# Output of a DFT surrogate for known or invented materials

At the ML-r²SCAN+rVV10 and HSE06 level, CH₅MgO₄P (P1, triclinic) shows a total (electronic + ionic) dielectric constant of 4.35.
At the ML-r²SCAN and HSE06 level, ScTiVO4 (P4122) shows a total (electronic + ionic) dielectric constant of 14.7.
According to ML-r²SCAN and PBEsol+U, AlBi₄BPdSe₂S₈ (P2, monoclinic) has a total (electronic + ionic) dielectric constant of 29.4.
According to ML-r²SCAN+U and HSE06, Cd₂NiF₆ (C2/m, monoclinic) has a total (electronic + ionic) dielectric constant of 7.0.
According to ML-PBE0, HfZrO4 (Cmmm) has a total (electronic + ionic) dielectric constant of 30.3.
At the ML-r2SCAN level, Er₆Si₃S₅O₁₀ (Pbcn, orthorhombic) shows a total (electronic + ionic) dielectric constant of 15.7.
At the ML-r2SCAN level, Rb₄Ca₃AlF₁₃ (Pm, monoclinic) shows a total (electronic + ionic) dielectric constant of 7.7.
At the ML-r2SCAN level, Y₂InC₃N₇ (C2/m, monoclinic) shows a total (electronic + ionic) dielectric constant of 13.0.
At the ML-r²SCANh level, BaTi₆O₁₃ (P-1, triclinic) shows a total (electronic + ionic) dielectric constant of 47.1.
According to ML-r2SCAN, KGa₃Cr₂O₈(OH)₆ (R-3m, rhombohedral) has a total (electronic + ionic) dielectric constant of 7.5.
According to ML-HSE06, LuFe₂MoO₆ (P2/m, monoclinic) has a total (electronic + ionic) dielectric constant of 20.4.
At the ML-r²SCAN+rVV10 level, CdIn₃AsSe₄ (P1, triclinic) shows a total (electronic + ionic) dielectric constant of 10.8.
At the ML-r²SCAN+U and HSE06 level, BaCo2RuO5 (P-421m) shows a total (electronic + ionic) dielectric constant of 16.2.
At the ML-PBEsol+U level, NiAl₂HfO₆ (R3, rhombohedral) shows a total (electronic + ionic) dielectric constant of 14.1.
At the ML-r²SCAN+U and HSE06 level, Sr₂CoSi₂O₇ (P3m1, trigonal) shows a total (electronic + ionic) dielectric constant of 8.8.
At the ML-r2SCAN level, InOOH-type ScO(OH) shows a total (electronic + ionic) dielectric constant of 14.2.